Estimates, from a fitted model

For each compound: ML-estimated energy gap [eV]; ML-estimated heat of formation [eV/at.]; ML-estimated Debye temperature θ_D [kelvin]
H8C16Br2O2Cl2 (space group P21/c) 2.2 -0.09 222
Rh2GeSe5 0.73 -0.49 259
GaSiAgS4 3.4 -0.76 275
Ce0.25Ti0.75O2 2.9 -3.37 540
As0.75Rh0.25I3 1.4 -0.20 114
Ca0.96Zn0.04F2 11.0 -4.19 502
Y2SeO2 (space group P-3m1) 3.7 -3.57 418
AlP0.69Sb0.31 1.9 -0.60 415
Ba1.2Sr2.8Mo2PtO10 2.0 -2.53 327
La20Pb12Cl4O63 3.0 -2.49 310
TiW2O8 3.4 -2.46 336
ScSbSe4 1.0 -0.87 201
Si0.026Ge0.966Sn0.0078Pb0.0002 0.68 -0.01 358
Yb2S4O11 (space group C2/c) 3.2 -2.11 268
B0.99Al0.01Sb 1.5 0.15 460
Ga3Bi3WS3O21 3.6 -1.69 332
Mo0.4W0.6O3 2.6 -2.08 368
Cu0.8Zn2.2InS4 2.2 -0.83 303
Cs1.8Rb0.2As4Pd3O14 2.1 -1.38 237
Ca0.98Sr0.02Br2 6.7 -2.37 178
Mg0.85Mn0.15O 5.0 -2.94 819
CuNi(CO)4 2.4 -0.61 315
GdCo0.75Mn0.25O3 1.3 -2.68 427
ZrN0.96P0.04Br 2.5 -1.87 257